{"compound": "triclinic K3RbGd2Sc2O8", "space_group": "P1", "method": "ML-HSE", "high-frequency relative permittivity": 3.4}